Learned estimates of DFT results (not calculations)

| formula | space group | system | theory | γ<sub>surf</sub> [J/m^2] |
|---|---|---|---|---|
| HgO<sub>6</sub>Te<sub>2</sub>(010) slab | Cmcm | - | ML-r2SCAN+rVV10 | 0.67 |
| CF<sub>7</sub>Si(1-10) slab | P1 | - | ML-r2SCAN+rVV10 | 0.10 |
| Ag<sub>2</sub>CuSe<sub>6</sub>V<sub>3</sub>(011) slab | P-1 | - | ML-r²SCAN | 0.34 |
| Rh3Zn2 | P-3m1 | (01-12) surface | ML-r²SCAN | 1.84 |
| perovskite BiO<sub>3</sub>Sr(010) slab | - | - | ML-r²SCAN | 0.74 |
| AgHoPb(100) slab | F-43m | - | ML-r²SCAN | 1.04 |
| ordered Sn<sub>0.0625</sub>Ge<sub>0.9375</sub>Cl<sub>4</sub>(101) slab | Pm | - | ML-r2SCAN+rVV10 | 0.07 |
| C<sub>4</sub>FePd<sub>3</sub>(016) slab | Pmmm | - | ML-r²SCAN | 1.01 |
| CaTi2BeO6 | R-3 | (01-12) surface | ML-r²SCAN | 0.95 |
| GaSbTa<sub>6</sub>(111) slab | Pm-3 | - | ML-r²SCAN | 2.04 |
| MnTa<sub>2</sub>V<sub>3</sub>(01-18) slab | R-3m | - | ML-r2SCAN+rVV10 | 3.54 |
| AlLiSSe(010) slab | Pmm2 | - | ML-r2SCAN+rVV10 | 0.43 |